# Predictions of a model fitted to DFT for known or invented materials

[ML-r2SCAN] Pb2 Ra1 [P-3m1, trigonal]: K0 = 29 GPa
[ML-r2SCAN] Hf3NbZn8 [Fmm2]: predicted band gap = 0.0 eV
[ML-r2SCAN] AlO(NO3) [P2/c]: high-frequency dielectric constant = 2.4
[ML-r2SCAN] Lu1 O3 Si1 [C2/c, monoclinic]: modulus of rigidity = 63 GPa
[ML-HSE06 with spin–orbit coupling] Al0.9375Ga0.0625Sb/GaAs0.5625P0.4375 interface on a (001) Al0.75Ga0.25As substrate (remark: this method failed a lab check): band offset CBM(GaAs0.5625P0.4375) − CBM(Al0.9375Ga0.0625Sb) = 0.2 eV
[ML-r2SCAN] Hf3Cr3Ir2Pd3Rh [P2/m]: Drude plasma energy ħΩ_p = 2.4 eV
[ML-r2SCAN] Au3 La4 [I4/mmm, tetragonal]: E_form = -0.7 eV/atom
[ML-r2SCAN] SrZnGa [Cmmm], (151) surface: surface formation energy = 0.7 J/m²